Surrogate-model predictions

With ML-HSE06, we obtain for the N interstitial with the Ca-on-Ga substitution as its nearest neighbour in α-GaN a binding energy for E_F pinned at mid-gap of 0.91 eV.